Properties predicted by machine learning for real and hypothetical materials:

[ML-HSE06] ZnIn2TeSe3 (P1, triclinic), As dopant on a Te site (AsTe) (remark: further charges may be stable): (0/1−) defect level above the top of the valence band = 0.6 eV
[ML-r2SCAN with HSE06 band edges] BaZn2(AsO4)2 (P21/c, monoclinic), Mn dopant on an As site (MnAs) (remark: further charges may be stable): (0/1−) defect level above the top of the valence band = 3.2 eV